Estimated by a model fitted to DFT

Crystal  Symmetry  Case  Theory  Remark  Result
silicon  -  Fe interstitial beside a Cr_i interstitial  estimated HSE06  -  binding energy (positive if they attract) (Cr_i(0) + Fe_i(0) → Cr_i–Fe_i(0)) 0.56 eV
GeO2  P42/mnm  diffusing C interstitials carrying total charge 0, rutile  ML-HSE06  -  migration barrier 1.72 eV
wurtzite AlN  -  substitutional Ag on the Al sublattice paired with a Zr_Al substitution  ML-predicted HSE06  -  neutral binding energy 4.17 eV
4H-SiC  -  Au_C-S_C pair  ML-predicted HSE06  shallow levels aren't counted  (+2/+1) level measured from the valence band maximum 0.75 eV
ferroelectric orthorhombic HfO2  -  nearest-neighbour configuration of W substituting for Hf and Sr occupying one Hf site  estimated HSE06  shallow levels aren't counted  transition level for 0/-1 relative to the VBM 3.42 eV
rock-salt MgO  -  complex of one Ge atom in place of a host Mg atom and a single S atom replacing O at nearest-neighbour separation  ML-HSE06  -  complex binding energy for total charge 0 0.68 eV
CuAu-I ordered InGaAs2  P-4m2  Si on In's site next to interstitial Cu, an ordered alloy  ML-estimated HSE06  -  binding energy (positive if they attract) (Si_In(+1) + Cu_i(+1) → Si_In–Cu_i(+2)) -0.26 eV
wurtzite ZnO  -  F_O-Si_O complex  estimated HSE06  -  neutral complex dissociation energy 0.24 eV
α-Al2O3  -  first-neighbour pair formed by Sr at a site normally held by Al and the Li-on-Al substitution  ML-HSE06  -  binding energy (positive if they attract) (Li_Al(0) + Sr_Al(0) → Li_Al–Sr_Al(0)) 1.97 eV
α-quartz SiO2  P3221  Al at a Si site next to As on the O site  estimated HSE06  shallow levels aren't counted  transition level above valence band (+2/+1) 1.72 eV
bixbyite In2O3  -  Al on the In site next to a Na_In substitution  ML-HSE06  -  binding energy (positive if they attract) (Al_In(0) + Na_In(-1) → Al_In–Na_In(-1)) 0.49 eV
hexagonal La2O3  -  first-neighbour pair formed by C on the La sublattice and the N interstitial  surrogate HSE06  shallow levels aren't counted  ε(-4/-6) − E_V 4.75 eV
wurtzite BeO  -  Mo on the Be sublattice adjacent to a single K interstitial  surrogate HSE06  -  binding energy (positive if they attract) (Mo_Be(+1) + K_i(+1) → Mo_Be–K_i(+2)) -0.55 eV
β-Si3N4  -  Ge on Si's site next to Sb on Si's site  ML-HSE06  -  binding energy when E_F lies at mid-gap -0.04 eV
GaN  P63mc  Na_Ga with a neighbouring V_Ga with charge -5, wurtzite  surrogate r2SCAN  -  rate-limiting migration barrier 2.25 eV
HfZrO4  Pc  nearest-neighbour pair of the Mn_i defect and Li substituting for Zr, an ordered alloy  ML-predicted HSE06  -  defect-pair binding energy for Li_Zr(-3) + Mn_i(+1) → Li_Zr–Mn_i(-2) 1.57 eV